Surrogate-model predictions

[surrogate r2SCAN+rVV10] P63/mmc Ru(0001) on Fm-3m SnTe(111) (remark: this method failed a lab check: work of separation): work of separation W_sep = 1.33 J/m²